Machine-learning estimates, not calculations

When Be on Al's site next to interstitial H in alpha-Al2O3 (space group R-3c) is calculated with surrogate HSE06 hybrid DFT, the binding energy (positive if they attract) (Be_Al(-1) + H_i(+1) → Be_Al–H_i(0)) is 1.23 eV. When a Zr–Li defect pair (ZrHf–LiHf) in monoclinic hafnium dioxide (space group P21/c, No. 14) is calculated with ML-predicted HSE06 hybrid DFT, the binding energy (positive if they attract) (Li_Hf(0) + Zr_Hf(0) → Li_Hf–Zr_Hf(0)) is 0.06 eV. We ran ML-estimated HSE06 hybrid DFT on a H–Cu defect pair (H_{i}–Cu_{i}) in zinc-blende indium monophosphide and found that its binding energy (positive if they attract) (Cu_i(+1) + H_i(-1) → Cu_i–H_i(0)) is 0.88 eV. We ran ML-estimated HSE06 hybrid DFT on an Y–C defect pair (YMo–CS) in 2H-molybdenum(IV) sulfide and found that its binding energy (positive if they attract) (between neutral defects) is 0.88 eV. When a F–La defect pair (F_{i}–La_{C}) in 4H-carborundum is calculated with surrogate HSE06 hybrid DFT, the binding energy (positive if they attract) (La_C(+2) + F_i(-1) → La_C–F_i(+1)) is 2.3 eV. We ran estimated HSE06 hybrid DFT on a Ga–Mo defect pair (Ga_{i}–Mo_{Ga}) in monoclinic gallia and found that its binding energy (positive if they attract) (Mo_Ga(0) + Ga_i(+2) → Mo_Ga–Ga_i(+2)) is 0.87 eV. We ran ML-predicted HSE06 hybrid DFT on a Cl–Al defect pair (ClO–AlIn) in bixbyite indium sesquioxide and found that its binding energy (positive if they attract) (Al_In(0) + Cl_O(+1) → Al_In–Cl_O(+1)) is 0.38 eV. We ran ML-estimated HSE06 hybrid DFT on a Li–Sb defect pair (Li_{i}–Sb_{Sn}) in rutile tin(IV) oxide and found that its binding energy (positive if they attract) (between neutral defects) is -0.37 eV. When a Fe–Cl defect pair (Fe_{i}–Cl_{i}) in diamond (carbon) is calculated with ML-estimated HSE06 hybrid DFT, the binding energy (positive if they attract) (Cl_i(-1) + Fe_i(-1) → Cl_i–Fe_i(-2)) is 1.89 eV. When a W–Cu defect pair (WZr–CuZr) in monoclinic zirconium oxide is calculated with ML-predicted HSE06 hybrid DFT, the binding energy (positive if they attract) (Cu_Zr(0) + W_Zr(+2) → Cu_Zr–W_Zr(+2)) is 0.45 eV. When a Ge–Al defect pair (GeB–AlB) in hexagonal boron nitride is calculated with estimated HSE06 hybrid DFT, the binding energy (positive if they attract) (Al_B(0) + Ge_B(+1) → Al_B–Ge_B(+1)) is 0.07 eV. We ran estimated HSE06 hybrid DFT on a Na–Ca defect pair (NaTi–CaTi) in tetragonal strontium titanium oxide (space group I4/mcm, No. 140) and found that its binding energy (positive if they attract) (Ca_Ti(-2) + Na_Ti(-3) → Ca_Ti–Na_Ti(-5)) is -0.44 eV. When F on P's site next to a vacancy of P in zinc-blende GaP (space group F-43m) is calculated with ML-estimated HSE06 hybrid DFT, the binding energy (positive if they attract) (F_P(-2) + v_P(-1) → F_P–v_P(-3)) is 0.75 eV. When a Ta–N defect pair (TaZn–NO) in indium gallium zinc oxide (space group P2/m, No. 10) (atomically ordered alloy) is calculated with estimated HSE06 hybrid DFT, the binding energy (positive if they attract) (N_O(-1) + Ta_Zn(+2) → N_O–Ta_Zn(+1)) is 1.26 eV. When Ba on Si's site next to interstitial Li in β-Si3N4 (space group P63/m) is calculated with surrogate HSE06 hybrid DFT, the binding energy (positive if they attract) (Fermi level at the conduction band's bottom) is -0.1 eV. When a H–Ba defect pair (H_{i}–Ba_{Ga}) in wurtzite gallium mononitride is calculated with ML-HSE06 hybrid DFT, the binding energy (positive if they attract) (between neutral defects) is 3.73 eV. We ran ML-HSE06 hybrid DFT on a vacancy–La defect pair (VO–LaSi) in hafnon (hafnium(IV) silicate) and found that its binding energy (positive if they attract) (La_Si(-1) + v_O(-1) → La_Si–v_O(-2)) is 1.07 eV. We ran ML-predicted HSE06 hybrid DFT on a Co–F defect pair (Co_{i}–F_{S}) in tungstenite (tungsten(IV) sulfide) (space group P63/mmc, No. 194) and found that its binding energy (positive if they attract) (F_S(0) + Co_i(+1) → F_S–Co_i(+1)) is 0.21 eV. We ran surrogate HSE06 hybrid DFT on a Se–Ca defect pair (SeO–CaHf) in ordered Hf0.5Zr0.5O2 (space group Pc, No. 7) (atomically ordered alloy) and found that its binding energy (positive if they attract) (Ca_Hf(-2) + Se_O(+2) → Ca_Hf–Se_O(0)) is 1.24 eV. We ran ML-predicted HSE06 hybrid DFT on a Li–Si defect pair (Li_{i}–Si_{In}) in CuAu-I ordered In0.5Ga0.5As (space group P-4m2, No. 115) (atomically ordered alloy) and found that its binding energy (positive if they attract) (Si_In(+1) + Li_i(+1) → Si_In–Li_i(+2)) is -0.4 eV. When a N–Cl defect pair (NAs–ClAs) in zinc-blende gallium monoarsenide is calculated with estimated HSE06 hybrid DFT, the binding energy (positive if they attract) (Cl_As(0) + N_As(0) → Cl_As–N_As(0)) is 0.38 eV. When La on Si's site next to interstitial N in diamond cubic Si (space group Fd-3m) is calculated with ML-HSE06 hybrid DFT, the binding energy (positive if they attract) (La_Si(0) + N_i(+1) → La_Si–N_i(+1)) is 1.36 eV. When a Mg–F defect pair (MgGe–FO) in hexagonal germanium oxide is calculated with surrogate HSE06 hybrid DFT, the binding energy (positive if they attract) (between neutral defects) is 4.41 eV. We ran surrogate HSE06 hybrid DFT on Hf on Al's site next to Sr on Al's site in wurtzite AlN (space group P63mc) and found that its binding energy (positive if they attract) (Hf_Al(+1) + Sr_Al(-1) → Hf_Al–Sr_Al(0)) is 0.64 eV. We ran ML-HSE06 hybrid DFT on a P–In defect pair (PSe–InZn) in zinc-blende ZnSe (space group F-43m, No. 216) and found that its binding energy (positive if they attract) (Fermi level at the conduction band's bottom) is 0.73 eV. When a Ti–Sc defect pair (TiY–ScY) in bixbyite yttrium(III) oxide is calculated with surrogate HSE06 hybrid DFT, the binding energy (positive if they attract) (Sc_Y(0) + Ti_Y(+1) → Sc_Y–Ti_Y(+1)) is 0.18 eV. When a Be–Ba defect pair (BeCd–BaCd) in zinc-blende cadmium(II) telluride (space group F-43m, No. 216) is calculated with surrogate HSE06 hybrid DFT, the binding energy (positive if they attract) (Ba_Cd(0) + Be_Cd(0) → Ba_Cd–Be_Cd(0)) is 0.29 eV. We ran ML-HSE06 hybrid DFT on a Cu–Si defect pair (Cu_{i}–Si_{O}) in α-quartz silicon(IV) oxide (space group P3221, No. 154) and found that its binding energy (positive if they attract) (Si_O(-2) + Cu_i(-1) → Si_O–Cu_i(-3)) is 0.75 eV. We ran estimated HSE06 hybrid DFT on O on Ge's site next to Si on Ge's site in diamond-cubic Ge (space group Fd-3m) and found that its binding energy (positive if they attract) (O_Ge(+1) + Si_Ge(0) → O_Ge–Si_Ge(+1)) is 0.36 eV. We ran ML-HSE06 hybrid DFT on a Fe–Fe defect pair (FeSn–FeSn) in α-tin(II) oxide and found that its binding energy (positive if they attract) (between neutral defects) is 0.24 eV. When a Sc–Nb defect pair (ScGa–NbGa) in cubic gallium(III) antimonide is calculated with surrogate HSE06 hybrid DFT, the binding energy (positive if they attract) (Nb_Ga(0) + Sc_Ga(0) → Nb_Ga–Sc_Ga(0)) is 0.04 eV. We ran ML-predicted HSE06 hybrid DFT on a F–F defect pair (FO–FO) in cuprite dicopper oxide and found that its binding energy (positive if they attract) (Fermi level at mid-gap) is 0.51 eV.